A fitted model's guesses (not calculations).

PrOBr [P4/nmm], at 300 K by ML-DFT (r2SCAN) → κ_lat without phonon-isotope scattering 6 W/(m K)
C40 CrSi2, neutral V_Cr center, Cr-rich by ML-DFT (r2SCAN) → defect formation enthalpy ΔH_f 2.7 eV
barium cobalt rhodium hydride (BaCo2RhH8) [P-3m1] by ML-DFT (r2SCAN) → estimated E_g 0.0 eV
In solute in Ag at 450 K by ML-DFT (r2SCAN) → Gibbs free energy of grain boundary segregation -0.1 eV
Ca2SeTe [R-3m] by ML-r2SCAN+rVV10 → compression modulus 47 GPa
chalcopyrite MgGeSb2, B_Mg center, in the growth that favours it most by ML-r2SCAN with HSE06 band edges (remark: further charges may be stable) → energy of defect formation with the Fermi level at the gap centre 2.0 eV
amorphous SiO2/HfO2 with an oxide layer of 75% Cs and 25% Ca by ML-DFT (r2SCAN) (remark: a learned potential made the glass; this method failed a lab check; the HfO2 is largely crystalline) → Vth change -1.98 V
calcium manganese oxide (Ca2MnO4) [I41/acd], Ca vacancy migration, ion charge: 2, path: the easiest by ML-r2SCAN+U on a learned potential's paths → migration barrier E_m 1.6 eV
amorphous La–In–Ag–Te (29 at.% La, 17 at.% In, 4 at.% Ag and 50 at.% Te) by ML-r2SCAN with HSE06's shift (remark: a learned potential made the glass; this method failed a lab check) → estimated optical band gap (Tauc) 1.5 eV
Fm-3m Ar(111)/Ia-3 In2O3(100) by ML-r2SCAN+rVV10 with HSE06 band edges → valence band offset of Ar with respect to In2O3 -4.2 eV
amorphous Cr79Sr21 oxide by an ML model of a learned potential → specific mass 3.9 g/cm^3
Ca2Ir2Si2Co [C2/m] by ML-DFT (r2SCAN) → heat of formation -0.7 eV atom⁻¹